ML estimates for possibly hypothetical materials (not first-principles results).

Formula, Space group, System, Functional, Remark, Result
"HfSi2 (010) (Cmcm) contact to HfZrO4 (001) (P-1) [baddeleyite (001)], fit 2", -, -, ML-r2SCAN+rVV10 with HSE06 band edges, this method failed a lab check, n-type SBH 1.04 eV
In0.1875Ga0.8125As0.6875P0.3125/In0.1875Al0.8125As0.0625P0.9375 on GaAs(001), -, -, ML-HSE06+SOC, this method failed a lab check, ΔEv (In0.1875Ga0.8125As0.6875P0.3125 relative to In0.1875Al0.8125As0.0625P0.9375) 0.71 eV
Na2BiPaO6, "R3, no. 146", "paired Bi-on-Na and Na-on-Bi antisites, charge: 0", ML-DFT-r2SCAN, -, swap energy ΔE_swap for two nearby atoms 1.36 eV
RbPaN2, R-3m, -, ML-DFT-r2SCAN, -, elastic shear modulus 46.2 GPa
"(Y,Lu)Ox-inserted amorphous SiO2/HfO2 (inserted cations: 75% Y, 25% Lu)", -, -, ML-DFT-r2SCAN, a learned potential made the glass; this method failed a lab check; the HfO2 is largely crystalline, Vt shift -0.348 V
In0.25Ga0.75P/In0.25Al0.1875Ga0.5625P on GaP(001), -, -, ML-HSE06+SOC, this method failed a lab check, ΔEc (In0.25Al0.1875Ga0.5625P relative to In0.25Ga0.75P) -0.10 eV
"(Ho,Mg)Ox-inserted amorphous SiO2/HfO2 (inserted cations: 75% Ho, 25% Mg)", -, -, ML-DFT-r2SCAN, a learned potential made the glass; this method failed a lab check; the HfO2 is largely crystalline, Vt shift -0.348 V
GaAsSb (Sb fraction 0.1875)/CdSSe (Se fraction 0.0625) heterojunction on Ge(110), -, -, ML-HSE06+SOC, this method failed a lab check, ΔEv (GaAs0.8125Sb0.1875 relative to CdS0.9375Se0.0625) 1.55 eV
MnOCl2 in bilayer form, -, -, ML-r2SCAN+rVV10, this method failed a lab check, work of adhesion 0.220 J/m^2
melt-quenched amorphous Si0.74Al0.26O0.575N0.863, -, -, ML-r2SCAN+rVV10, a learned potential made the glass, mass density (ρ) 2.92 g/cm3
YPO4 (110) (I4_1/amd) with a Si (111) (Fd-3m) overlayer, -, -, ML-r2SCAN+rVV10, this method failed a lab check, interfacial work of separation 0.99 J/m^2
6H-SiC (000-1)/Nb3Pt interface, -, -, ML-DFT-r2SCAN, -, specific interfacial energy 1.61 J/m^2